Machine-learning estimates:

crystal & space group & system & functional & median group velocity v$_g$ of the heat carriers [km/s] \\
\hline
strontium disulfide (SrS$_2$) & I4/mcm, #140 & T = 300 K & ML-r²SCAN & 2.81 \\
Ru2O(SeO3)2 & Pba2 & at 300 K & ML-r2SCAN+rVV10 & 2.75 \\
Sn$_2$ZnMgSb$_4$ & I$\bar{4}$, #82 & T = 300 K & ML-r2SCAN+rVV10 & 1.86 \\
AlNbO4 & I41md & at 300 K & ML-r²SCAN & 4.10 \\
Tl2ZnNiF6 & P4/mmm & at 300 K & ML-r2SCAN+U & 1.77 \\
AlGaZnS$_4$ & I$\bar{4}$, #82 & T = 300 K & ML-r²SCAN & 3.01 \\
SiO(SO4) & P4/n & at 300 K & ML-r2SCAN+U+rVV10 & 3.93 \\
AgB$_{12}$H$_{18}$C$_{22}$ & P$\bar{1}$, #2 & T = 300 K & ML-r²SCAN & 2.97 \\
DyMoO4Cl & Cm & at 300 K & ML-r²SCAN & 2.42 \\
AlNiSc$_3$O$_7$ & P6$_3$, #173 & T = 300 K & ML-r²SCAN & 4.16 \\
Ba3Sr3CrIn2RhS12 & P-1 & at 300 K & ML-r2SCAN+U & 2.25 \\
Cr2W3O12 & R-3 & at 300 K & ML-r²SCAN & 2.26 \\